formula & space group & system & theory & remark & result \\
\hline
(0 1 0) TaSi$_{4}$Cu$_{27}$ surface & P$\bar{1}$, No. 2 & - & ML-RPBE & - & RPBE-calculated oxygen adsorption energy ΔE_O* -0.40 eV \\
CdSrAt$_{4}$ & Pnma, No. 62 & - & ML-HSE06 & - & estimated band gap 2.54 eV \\
YNiIr2B & P4/mmm & (102) surface & ML-r²SCAN & - & work function φ 4.22 eV \\
Pu$_{2}$NiTlS$_{4}$ & Cmcm, No. 63 & - & ML-r²SCAN & - & formation energy per atom -1.49 eV per atom \\
KO$_{2}$ & Pbca, No. 61 & - & ML-r²SCAN & - & average electron effective mass 6.5 m_e \\
WNi5Pt6 & Immm & - & ML-r²SCAN & - & formation energy per atom -0.16 eV per atom \\
Mo$_{2}$GdRbO$_{8}$ & P$\bar{1}$, No. 2 & - & ML-r²SCAN & without LO-TO splitting & highest optical phonon frequency at Γ 949 cm-1 \\
RhMg$_{2}$Te & Cmcm, No. 63 & - & ML-r²SCAN & - & estimated band gap 0.00 eV \\
KRbTl2O4 & R-3m & - & ML-r²SCAN & - & ε$_{s}$ 14.6 \\
22.7In$_{2}$O$_{3}$-40.5ZnO-36.8SnO$_{2}$ glass (mol%) & - & - & ML-r2SCAN+rVV10 & a learned potential made the glass & mass density 6.49 g/cm3 \\
Pt$_{2}$NdB$_{2}$C & I4/mmm, No. 139 & neutral boron monovacancy, B-rich & ML-r²SCAN & - & formation energy E$_{f}$ 1.14 eV \\
Zn$_{13}$Se$_{87}$ glass & - & - & ML-r2SCAN+rVV10 & a learned potential made the glass & mass density 4.36 g/cm3 \\
V$_{3}$Ca$_{5}$O$_{13}$ & P6$_{3}$/m, No. 176 & - & ML-r2SCAN+U & - & average electron effective mass 15.3 m_e \\
Ni$_{4}$SrSb$_{12}$ & Im$\bar{3}$, No. 204 & neutral antimony monovacancy, Sb-rich & ML-PBEsol & - & formation energy E$_{f}$ 0.85 eV \\
TiGe$_{2}$Pb$_{9}$O$_{12}$ & Pmc2$_{1}$, No. 26 & paired Ti-on-Pb and Pb-on-Ti antisites, charge: 0 & ML-r2SCAN+U & - & total energy change on exchanging the positions of two nearby atoms 2.24 eV \\
omega-Ti & - & dilute Ge impurity & ML-r²SCAN & - & solution energy E$_{sol}$ (elemental solute reference) -1.34 eV \\
AgGaTeS & P3, No. 143 & silver interstitial & ML-r2SCAN with HSE06 band edges & further charges may be stable & E(+1/0) - E$_{VBM}$ 1.53 eV \\
Ga4SiO8 & C2/m & interstitial Pd & an ML model of the study of a defect (r2SCAN, against HSE06's band edges) & further charges may be stable & defect formation energy at mid-gap under the most favorable growth conditions 2.14 eV \\
CaAl$_{2}$ contact to c-BN (001) & - & - & ML-r²SCAN & - & interface energy 3.10 J/m2 \\
Mn & P6$_{3}$/mmc, No. 194 & dilute Ga impurity & ML-r²SCAN & - & solution energy E$_{sol}$ (elemental solute reference) -0.63 eV \\
CaMgBi & P4/nmm & (001) surface & ML-r2SCAN+rVV10 & - & work function φ 2.41 eV \\
AgYSrCl$_{6}$ & P$\bar{1}$, No. 2 & - & ML-r2SCAN+rVV10 & - & estimated band gap 4.01 eV \\
Zn$_{14}$Mg$_{3}$S$_{13}$O$_{4}$ & R3m, No. 160 & - & ML-r²SCAN & - & direction-averaged coefficient of linear thermal expansion (CLTE) at room temperature 6.1 ppm/°C \\
($\bar{2}$ 1 1) Zn$_{2}$Cu$_{3}$O$_{5}$ surface & P$\bar{1}$, No. 2 & - & ML-r²SCAN & - & VBM depth below vacuum 5.18 eV \\
GaMg$_{2}$AgS$_{4}$ & I$\bar{4}$2m, No. 121 & cobalt substituting for magnesium, in the growth that favours it most & ML-r2SCAN with HSE06 band edges & further charges may be stable & formation energy with the Fermi level at midgap 0.12 eV \\
Au$_{3}$Si$_{4}$ & C2/m, No. 12 & - & ML-r²SCAN & - & shear modulus μ 29.4 GPa \\
I4/mmm In(101) on Cmcm Nb2B3(010) & - & - & ML-r2SCAN+rVV10 & this method failed a lab check & ideal work of separation 3.00 J/m2 \\
P63/mmc Zr(0001) on Pnma Ni2Si(001) & - & - & ML-r2SCAN+rVV10 & this method failed a lab check & ideal work of separation 4.48 J/m2 \\
film of cubic SrPd$_{2}$ (111) on tetragonal TiAl$_{3}$ (112), coincidence cell 4 & - & - & ML-r2SCAN+rVV10 & this method failed a lab check & ideal work of separation 2.20 J/m2 \\
1L-PtSe$_{2}$ contacted by NbN (100) & - & - & ML-r2SCAN+rVV10 & - & work of adhesion W$_{adh}$ for rigid separation 1.55 J/m2 \\
49TiO$_{2}$-41BaO-10ZrO$_{2}$ glass (mol%) & - & - & ML-r2SCAN with HSE06's shift & a learned potential made the glass; this method failed a lab check & estimated Tauc band gap 4.66 eV \\
ZnMn2Te4 & Fd-3m & Mn and Zn on each other's sites, charge: 0 & ML-r²SCAN & - & total energy change on exchanging the positions of two nearby atoms 0.35 eV \\